ML-r2SCAN predicts that SrAl7Zn5 in No. 44 has an absorption of a small sphere in water (400 to 700 nm) of 6.14 μm²/μm³.